Estimates, from a fitted model

For each compound: ML-estimated highest Γ-point phonon frequency [cm⁻¹]; ML-estimated heat conductivity [W/(m K)]; ML-estimated enthalpy of formation from the elements [eV/at.]; ML-estimated bulk modulus [GPa]; ML-estimated melting point [K]
In2O2.9C0.1 772, 6.4, -1.9, 180, 1923
Rb4O3 537, 1.15, -1.2, 29, 849
Te2Sn 173, 1.66, -0.21, 29, 842
LiDyPdWO6 828, 2.39, -2.4, 130, 1633
Lu0.96Pr0.04H1.96N0.02 1248, 39.3, -0.72, 80, 1484
Na2PdBr6 255, 0.96, -1.0, 16, 596
Sr2NiScPS3 404, 3.75, -1.8, 62, 1662
CuPtO2 667, 12.5, -0.67, 190, 1587
Na3GdSi2O7 966, 1.86, -3.0, 77, 1566
SbAg7S6 340, 0.252, -0.16, 42, 979
Al1.95Zn0.05O3 833, 15.3, -3.5, 230, 2091
tetragonal Li0.9H0.1FeO2 (space group I4_1/amd) 842, 6.2, -1.9, 150, 1438
AgTl(PSe3)2 451, 0.70, -0.23, 26, 781
NdPt3Cu 236, 27.9, -0.72, 160, 1758
Hg0.4Cd0.6Cr2Se4 292, 2.00, -0.68, 78, 1396
ZrRuO4 730, 6.7, -2.4, 230, 1980
Sr(PCl6)Cl 492, 0.87, -1.5, 17, 493
H2WS4 1743, 2.51, -0.31, 13, 554
Zr3MgC2 (space group P63/mmc) 571, 20.5, -0.77, 130, 2245
Al0.9In0.1S 494, 3.32, -1.1, 39, 1198
AuAlSe4 360, 1.79, -0.43, 28, 962
Sr3Ta2ZnO9 843, 2.32, -3.1, 150, 2079
zinc chromate 950, 3.52, -1.7, 77, 1098
InSbTe6Ni2 219, 2.49, -0.22, 42, 899